Estimates for ideal, clean interfaces

surrogate r2SCAN+rVV10 predicts that bcc Nb(110) covered by orthorhombic RuB2(001) has a W_sep of 4.4 J/m^2. surrogate r2SCAN+rVV10 predicts that hexagonal Cr2AlC(0001) covered by tetragonal TiAl(001) has a W_sep of 5.4 J/m^2. surrogate r2SCAN+rVV10 gives cubic LuMg(100) covered by cubic RuAl(100) a W_sep of 4.8 J/m^2. surrogate r2SCAN+rVV10 gives cubic K2O(110) covered by fcc Cu(100) (remark: this method failed a lab check: work of separation) a W_sep of 0.9 J/m^2. surrogate r2SCAN+rVV10 gives orthorhombic LaCrO3(001) covered by cubic La(100) (remark: this method failed a lab check: work of separation) a W_sep of 2.6 J/m^2. surrogate r2SCAN+rVV10 predicts that R-3m NaScO2(0001) on Fdd2 PtF4(010) has a W_sep of 1.5 J/m^2. surrogate r2SCAN+rVV10 gives cubic InSb(100) covered by cubic ZrN(100) (remark: this method failed a lab check: work of separation) a W_sep of 1.2 J/m^2. surrogate r2SCAN+rVV10 predicts that Fm-3m VN(100) on Fd-3m NdMg2(111) has a W_sep of 2 J/m^2. surrogate r2SCAN+rVV10 gives P63/mcm Nb5N6(10-12) on P4/mmm CoPt(101) a W_sep of 2.3 J/m^2. surrogate r2SCAN+rVV10 gives rock-salt KI(100) covered by fcc Co(111) (remark: this method failed a lab check: work of separation) a W_sep of 0.5 J/m^2. surrogate r2SCAN+rVV10 predicts that P-4m2 CdZnTe2(100) [zincblende (110)] on Fm-3m KBr(100) has a W_sep of 0.2 J/m^2. surrogate r2SCAN+rVV10 gives cubic LaRu2(111) covered by hexagonal MoC(10-10) a W_sep of 3.7 J/m^2. surrogate r2SCAN+rVV10 predicts that P63/mmc NiSb(0001) on Cmcm TlI(010) (remark: this method failed a lab check: work of separation) has a W_sep of 1.2 J/m^2. surrogate r2SCAN+rVV10 predicts that cubic Ca3SnO(110) covered by tetragonal InGaP2(100) [zincblende (110)] has a W_sep of 1.1 J/m^2. surrogate r2SCAN+rVV10 predicts that orthorhombic Pd2B(110) covered by orthorhombic Hf3AlN(001) has a W_sep of 3.4 J/m^2. surrogate r2SCAN+rVV10 predicts that SiC(110) (F-43m) covered by antiperovskite K3AuO(110) has a W_sep of 1.8 J/m^2. surrogate r2SCAN+rVV10 predicts that CuAu(101) on Al-ended Ta2AlC(0001) (211 MAX structure) (remark: this method has passed no lab check, and failed one on pairs that react) has a W_sep of 3.1 J/m^2. surrogate r2SCAN+rVV10 predicts that tetragonal MnPd(001) covered by orthorhombic CaAg(010) has a W_sep of 2 J/m^2. surrogate r2SCAN+rVV10 gives tetragonal ZnGeAs2(100) covered by cubic Cu3NbSe4(100) a W_sep of 0.7 J/m^2. surrogate r2SCAN+rVV10 predicts that rock-salt KH(110) covered by orthorhombic Ag5SbS4(010) has a W_sep of 0.6 J/m^2. surrogate r2SCAN+rVV10 gives R-3m MoB2(10-11) on Pmmn RuB2(001) a W_sep of 4.3 J/m^2. surrogate r2SCAN+rVV10 predicts that P63/mmc Ti3Al(10-10) on C2/m Pt3Si(11-1) has a W_sep of 5.2 J/m^2. surrogate r2SCAN+rVV10 gives cubic ZnS(110) covered by cubic NbRuSb(110) a W_sep of 1.2 J/m^2. surrogate r2SCAN+rVV10 predicts that P42/n Nb3Si(100) on I-42m Cu2ZnGeS4(001) (remark: this method failed a lab check: work of separation) has a W_sep of 2.5 J/m^2. surrogate r2SCAN+rVV10 gives monoclinic CaGa4O7(20-1) covered by fcc Cu(111) (remark: this method failed a lab check: work of separation) a W_sep of 1 J/m^2. surrogate r2SCAN+rVV10 predicts that Im-3m Nb(111) on P-62m TaN(10-10) has a W_sep of 4.9 J/m^2. surrogate r2SCAN+rVV10 gives monoclinic Cu2GeS3(010) covered by cuprite Cu2O(110) a W_sep of 1.2 J/m^2. surrogate r2SCAN+rVV10 predicts that trigonal Nd2O2Se(0001) covered by WC-type ZrTe(10-11) (remark: this method failed a lab check: work of separation) has a W_sep of 1.5 J/m^2. surrogate r2SCAN+rVV10 predicts that tetragonal Ca2ZnN2(001) covered by tetragonal W2B(001) (remark: this method failed a lab check: work of separation) has a W_sep of 2.4 J/m^2. surrogate r2SCAN+rVV10 gives cubic YZn(100) covered by C49 ZrSi2(001) a W_sep of 2.6 J/m^2. surrogate r2SCAN+rVV10 predicts that zinc-blende ZnTe(110) covered by cubic YP(100) (remark: this method failed a lab check: work of separation) has a W_sep of 0.4 J/m^2. surrogate r2SCAN+rVV10 gives kesterite Cu2ZnSnS4(100) covered by hexagonal Mg(10-10) (remark: this method failed a lab check: work of separation) a W_sep of 1.4 J/m^2.